Estimated by a model fitted to DFT

According to ML-predicted HSE06, N on Si's site next to interstitial Mn in c-Si (remark: shallow levels aren't counted) has a position of the +1/0 level above the VBM of 0.54 eV.
According to surrogate HSE06, C on O's site next to F on O's site in tetragonal GeO2 (remark: shallow levels aren't counted) has a transition level above valence band (0/-1) of 2.57 eV.
According to ML-HSE06, the Ba_Ga-Mg_Ga complex in zinc-blende GaAs (remark: shallow levels aren't counted) has a transition level above valence band (0/-1) of 0.46 eV.
According to ML-HSE06, a complex of the Li interstitial and substitutional F on the N site at nearest-neighbour separation in wurtzite GaN (remark: shallow levels aren't counted) has a location of ε(+3/+1) above the valence band edge of 1.96 eV.
At the estimated HSE06 level, the first-neighbour pair formed by P occupying one Zn site and one Ag atom in place of a host Zn atom in wurtzite ZnO (remark: shallow levels aren't counted) shows a +3/+2 ionization level above the VBM of 0 eV.
At the estimated HSE06 level, N on O's site next to Sc on Hf's site in monoclinic HfO2 (remark: shallow levels aren't counted) shows a +2/+1 charge-state transition energy above the VBM of 1.68 eV.
At the ML-DFT-HSE06 level, an interstitial F atom adjacent to an interstitial vanadium atom in zinc-blende Si0.5Ge0.5 in F-43m, cubic (ordered alloy) (remark: shallow levels aren't counted) shows a (+1/0) defect level above the top of the valence band of 0.56 eV.
According to estimated HSE06, a complex of the Fe interstitial and one Zr atom in place of a host Al atom at nearest-neighbour separation in wurtzite AlN (remark: shallow levels aren't counted) has a thermodynamic charge transition level (+1/0) from the valence band of 4.32 eV.